Estimates, from a fitted model

For each compound: ML-estimated band gap [eV]; ML-estimated relative permittivity; ML-estimated thermal conductivity κ [W/m·K]; ML-estimated polycrystalline bulk modulus [gigapascals]
Ga0.99Hg0.01Sb0.97Te0.03 = 0.67, 16.2, 12, 56
Rb2Ru(IO3)6 = 2.18, 10.3, 1.1, 28.1
Sn0.95Pb0.05PSe3 = 1.68, 26.3, 0.9, 27.1
Ca1.8Yb0.2Pb = 0.33, 24.7, 1.0, 35.6
Sn0.92Ge0.08Se (Pnma, orthorhombic) = 0.87, 33.7, 1.1, 33.5
SrH3Al3O7 = 6.40, 8.3, 2.7, 79
Pr3SiO6Cl (Pnma, orthorhombic) = 5.47, 12.9, 1.9, 104
Ba2Ni0.94Mg0.06WO6 = 3.23, 16.9, 3.6, 148